Estimates, from a fitted model

For each compound: ML-estimated band gap [eV]; ML-estimated shear modulus [GPa]; ML-estimated static dielectric constant; ML-estimated average volume per atom [Å³]
Nd3CuGeSe7: 1.87 29.3 16.1 24
Ge0.96Sn0.04S (space group No. 62): 1.55 21.8 21.4 21
RbScZnS3: 2.74 23.3 13.2 23
In2AgAsS2: 1.17 19.0 11.2 25
AuSCl0.2I0.8: 1.64 8.4 9.1 28
Hf2TeO5: 3.34 58 18.6 13.7
GdHg10S8Cl7: 2.45 11.6 16.1 25
CsNdV4O12: 2.61 23.5 12.0 15.8
C0.94N0.06: 1.76 90 6.1 9.1
Zn0.11Co0.89O: 2.92 65 15.2 9.8
Rb0.25Cs0.75KS: 3.18 8.6 7.9 35
Cs4CdI6: 4.22 5.2 6.1 48
Cs0.02K0.98Cr3S5: 1.21 37.2 12.3 18.9
B2Zn3N4: 3.16 52 9.4 11.4
B2O4Zn: 6.36 99 6.8 8.7
InCoO(AsO4): 2.72 44.7 9.3 12.5